Rough figures, taken from calculations and perturbed at random

compound  space group  case  method  remark  result
rhombohedral lanthanum aluminate  R-3c, no. 167  V_O-mediated Cl_O diffusion, charge state +1  approximate r²SCAN  The final single points moved r2SCAN's barrier by +0.20 eV, so it depends on the k-points, or on which electronic state a run finds  migration barrier at least along [1 1 0] 3.56 eV
zinc-blende indium phosphide  F-43m, no. 216  V_In-mediated Sn_In diffusion, charge state -2  approximate r²SCAN  -  energy barrier for three-dimensional migration 1.55 eV
rutile germanium dioxide  P42/mnm, no. 136  Al_i migration, charge state +3  approximate r²SCAN  -  migration energy (Em) parallel to [0 0 1] 0.74 eV
C54 titanium disilicide  Fddd, no. 70  V_Si-mediated As_Si diffusion  approximate r²SCAN  -  migration energy (Em) parallel to [3 -1 0] 0.81 eV
diamond-cubic carbon  Fd-3m, no. 227  Na_i migration, charge state +1  approximate r²SCAN  -  energy barrier for three-dimensional migration 1.78 eV
BAs  F-43m  Pt migration by the interstitial mechanism, zinc-blende, charge 0  approximate HSE06  -  energy barrier for three-dimensional migration 1.26 eV
zinc-blende ZnTe  F-43m, no. 216  He_i migration, charge state 0  approximate HSE06  -  energy barrier for three-dimensional migration 0.49 eV
GaN  P63mc  In migration by the interstitial mechanism, wurtzite, charge +1  approximate r²SCAN  In r2SCAN a form with the displaced host atom further from the guest, or the host further rearranged, lies up to 0.2 eV below the lowest compact form  migration barrier in the (0 0 1) plane 1.4 eV
rock-salt magnesium oxide  Fm-3m, no. 225  V_Mg-mediated Na_Mg diffusion, charge state -3  approximate r²SCAN  The guest and the vacancy have formal charges of one sign, so they may repel, and be kept together only by the definition  energy barrier for three-dimensional migration 2.02 eV